Estimates for ideal, clean interfaces

We ran ML-predicted r²SCAN+rVV10 on Mo3Ge (111)/Re (10-10) and found that its work of separation is 4.85 J/m².
We ran ML-predicted r²SCAN+rVV10 on Al (110)/CaTiO3 (010) (remark: this method failed a lab check: work of separation) and found that its work of separation is 1.43 J/m².